These calculated values have been blurred a little, so none is exact

Compound	Space group	System	Method	Remark	Result
Ag	Fm-3m	Zn migration by the vacancy mechanism, fcc, on Ag's site, paired with a vacancy of Ag	approximate r2SCAN	-	migration energy (in all three dimensions) 0.34 eV
ZrO2	-	Ca atom at an interstitial site carrying total charge +2, monoclinic	approximate HSE06	-	migration barrier (within the (-1 0 2) plane) 2.34 eV
zircon, ZrSiO4	-	Li_int [+1]	approximate r2SCAN	-	migration barrier (along [0 0 1]) 0.46 eV
BN	P63/mmc	interstitial O diffusion, hexagonal, charge 0	approximate HSE06	-	energy barrier for diffusion (excluding formation) (within the (0 0 1) plane) 0.74 eV
zinc-blende ZnTe	-	diffusing In interstitials carrying total charge +1	approximate HSE06	The lowest form's or the saddle's largest moves, in the smaller cell and then in HSE06, add up to over 0.8 Å, so HSE06's value is less sure	migration barrier (in all three dimensions) 1.08 eV
4H-SiC	-	Mo_int [+1], unpaired electrons: 1	approximate r2SCAN	-	migration barrier (within the (0 0 1) plane) 3.18 eV
fluorite CaF2	-	Ca-site Cd with an adjacent Ca vacancy in the -2 charge state	approximate HSE06	-	migration enthalpy (in all three dimensions) 1.62 eV
HfO2	P21/c	vacancy-mediated N diffusion, monoclinic, on O's site, paired with a vacancy of O, charge -1	approximate r2SCAN	-	diffusion barrier (along [0 1 0]) 4.07 eV
WSe2	-	+1 state of diffusing Ga interstitials, bulk 2H	approximate r2SCAN	r2SCAN's barrier changed by -0.13 eV from the smaller supercell to the larger, so it may not be converged in the cell's size	migration energy (within the (0 0 1) plane) 1.47 eV
Cu2O	-	interstitially diffusing Cr in the +1 charge state, cuprite, unpaired electrons: 5	approximate r2SCAN	The search reached its limit of time before it had tried every likely hop, so a lower path is likelier than usual; In HSE06, in the smaller cell, the end of a hop relaxed to below the form that HSE06's barrier counts from, so that barrier may be too low by about 0.2 eV	migration enthalpy (in all three dimensions) 0.77 eV
YOF	R-3m	Ru interstitial carrying total charge +1, rhombohedral, unpaired electrons: 1	approximate r2SCAN	The lowest form's or the saddle's largest moves, in the smaller cell and then in HSE06, add up to over 0.8 Å, so HSE06's value is less sure	energy barrier for diffusion (excluding formation) (within the (0 0 1) plane) 2.73 eV
Cu	-	Si_Cu bound to a nearest-neighbour Cu vacancy, fcc	approximate r2SCAN	-	hopping barrier for long-range diffusion (in all three dimensions) 0.24 eV
ZnS	-	B atom at an interstitial site in charge state +3, zinc-blende	approximate r2SCAN	-	kinetic barrier to long-range diffusion (in all three dimensions) 1.2 eV
GaN	P63mc	Ca substituting Ga and migrating via a Ga vacancy in charge state -4, wurtzite	approximate r2SCAN	The guest and the vacancy have formal charges of one sign, so they may repel, and be kept together only by the definition	diffusion barrier (within the (0 0 1) plane) 2.53 eV